Estimated by a model fitted to DFT

ML-estimated r²SCAN+rVV10 run on Hf (0001)/layered boron nitride-type BN (0001) (remark: this method failed its lab check) finished: ideal work of separation = 0.43 J m-2
ML-estimated r²SCAN+rVV10 run on Ir2Si (010) [Pnma] on LuNiSb (110) [F-43m] (remark: this method failed a lab check: work of separation) finished: ideal work of separation = 3.42 J m-2
ML-estimated r²SCAN+rVV10 run on NiB (010) [Cmcm] on Ge (111) [Fd-3m] (remark: this method failed a lab check: work of separation) finished: ideal work of separation = 1.98 J m-2
ML-estimated r²SCAN+rVV10 run on Rh2P (100) [Fm-3m] on Bi2S3 (100) [Pnma] (remark: this method failed a lab check: work of separation) finished: ideal work of separation = 1.99 J m-2
ML-estimated r²SCAN+rVV10 run on I41/amd TaBO4(110) on Cmcm KCuO2(010) finished: ideal work of separation = 0.29 J m-2
ML-estimated r²SCAN+rVV10 run on Ba2In2O5 (100) [Ima2] on SiSe2 (010) [Ibam] finished: ideal work of separation = 1.44 J m-2
ML-estimated r²SCAN+rVV10 run on InSe (0001) [R3m] on BeTe (110) [F-43m] finished: ideal work of separation = 0.16 J m-2
ML-estimated r²SCAN+rVV10 run on Ni (111) [Fm-3m] on Hf2Ge (112) [I4/mcm] finished: ideal work of separation = 3.89 J m-2
ML-estimated r²SCAN+rVV10 run on Zn (0001) [P63/mmc] on ZrRu (100) [Pm-3m] finished: ideal work of separation = 3.67 J m-2
ML-estimated r²SCAN+rVV10 run on Ti2N (111) [P42/mnm] on Nb5Se4 (110) [I4/m] finished: ideal work of separation = 2.46 J m-2
ML-estimated r²SCAN+rVV10 run on F-43m BeS(110) on P3121 Se(10-10) finished: ideal work of separation = 0.27 J m-2
ML-estimated r²SCAN+rVV10 run on TaN (10-11) [P-6m2] on MgSc2S4 (110) [Fd-3m] (remark: this method failed a lab check: work of separation) finished: ideal work of separation = 1.86 J m-2